| Compound | Space group | Case | Functional | Remark | Result |
|---|---|---|---|---|---|
| GaAs/AlxGa1−xP (x = 0.5) heterostructure, pseudomorphic on Al0.1875Ga0.8125P(001) | - | - | ML-HSE06+SOC | this method failed a lab check | Ev(first layer) - Ev(second layer) 1.03 eV |
| Li4AgP2Cl12(112) | P4/mmm, tetragonal | - | ML-r2SCAN meta-GGA | - | electron work function 5.97 eV |
| Ge4OF6 | P63mc, hexagonal | - | ML-r2SCAN+U | - | average electron effective mass 1.53 m0 |
| ordered Cs0.5Li0.5LaSe2 | Cmcm, orthorhombic | - | ML-r2SCAN+rVV10 | - | hole effective mass mp* 1.69 m0 |
| Nd3Sm3In2Fe2S14 | P-1, triclinic | - | ML-r2SCAN and HSE06 | - | high-frequency dielectric constant ε∞ 6.77 |
| Fe8Sc23GeO48 | P2 | - | ML-r2SCAN meta-GGA | - | bulk modulus 184 GPa |
| YLaSiS | Cmcm, orthorhombic | - | ML-DFT (PBEsol) | - | bulk modulus 85 GPa |
| YErGa2NiPd | R32 | - | ML-r2SCAN meta-GGA | - | electrical resistivity at 300 K 45.7 μΩ cm |
| rhombohedral Ni3Se2 (10-11)/cubic MgSe (100) interface | - | - | ML-r2SCAN+rVV10 with HSE06 band edges | this method failed a lab check | Ec − EF at the interface 1.17 eV |
| CaZn2(PO4)2 | P-1, triclinic | - | ML-r2SCAN meta-GGA | - | high-frequency dielectric constant ε∞ 2.72 |
| MgTiO3 | Pnma, orthorhombic | neutral vacancy on the Mg sublattice (V_Mg), Mg-rich | ML-r2SCAN meta-GGA | - | formation enthalpy 8.59 eV |
| AgSnPSeO8 | P21/c, monoclinic | - | ML-r2SCAN meta-GGA | - | G-modulus 26.4 GPa |
| c-BN (001)/NbNi3 interface | - | - | ML-r2SCAN with HSE06 band edges | this method failed a lab check | Ec − EF at the interface 3.50 eV |
| Y3Au2Si4 | C2/m, monoclinic | - | ML-r2SCAN meta-GGA | - | predicted band-gap energy 0.00 eV |
| SnPd4Rh4 | R-3, rhombohedral | - | ML-r2SCAN meta-GGA | - | bulk modulus 205 GPa |
| amorphous B24Te45Se31 | - | - | ML-r2SCAN with HSE06's shift | a learned potential made the glass; this method failed a lab check | predicted Tauc optical gap 1.06 eV |
| amorphous Ni84Pd16 | - | - | ML-r2SCAN meta-GGA | a learned potential made the glass; the modulus is about 15% above a fully relaxed glass's | Young modulus 117 GPa |
| NiMgSi | P-62m, hexagonal | - | ML-r2SCAN meta-GGA | - | electrical resistivity at 300 K 16.3 μΩ cm |
| amorphous Si0.88Hf0.12O0.255N1.163 | - | - | ML-r2SCAN with HSE06's shift | a learned potential made the glass; this method failed a lab check | predicted Tauc optical gap 3.90 eV |
| Sc2Sb5As5O24 | F222, orthorhombic | - | ML-r2SCAN meta-GGA | - | G-modulus 42.2 GPa |
| Zr impurity in Al at T = 650 K | - | - | ML-r2SCAN meta-GGA | - | segregation free energy at grain boundaries (ΔF_seg) -0.43 eV |
| K2ZnSnO3 | P213, cubic | - | ML-r2SCAN meta-GGA | - | ε(0) 8.7 |
| RbCr3O5 | C2/m, monoclinic | - | ML-HSE06 hybrid DFT | - | predicted band-gap energy 4.10 eV |
| CsBa3Sm3Si6O20 | Ama2, orthorhombic | - | ML-r2SCAN meta-GGA | - | average electron effective mass 0.52 m0 |
| C14H14N2O6Sn | C2/c, monoclinic | - | ML-HSE06 hybrid DFT | - | predicted band-gap energy 4.05 eV |
| Ge/GaAs1−xPx (x = 0.5625) heterostructure, pseudomorphic on Al0.6875Ga0.3125P(001) | - | - | ML-HSE06+SOC | this method failed a lab check | Ec(second layer) - Ec(first layer) 0.24 eV |
| Ga | P63/mmc, hexagonal | isolated Co impurity | ML-r2SCAN meta-GGA | - | E_sol relative to the pure solute element 0.36 eV |
| SrWTeO5F2 | P21, monoclinic | - | ML-r2SCAN meta-GGA | - | high-frequency dielectric constant ε∞ 3.47 |
| HfPd2Ga | Pmmn, orthorhombic | - | ML-r2SCAN meta-GGA | - | Drude plasma frequency 3.96 eV |
| Au | - | isolated Rh impurity | ML-r2SCAN meta-GGA | - | E_sol relative to the pure solute element 0.53 eV |
| ordered Mg0.75Hg0.25Te | P-43m, cubic | vacancy on the Hg sublattice (V_Hg), in the growth that favours it most | ML-r2SCAN+rVV10 with HSE06 band edges | further charges may be stable | E_form (EF at midgap) 1.81 eV |
| ZnAl2HfS6 | P-1, triclinic | - | ML-r2SCAN+rVV10 | - | ΔHf -1.30 eV per atom |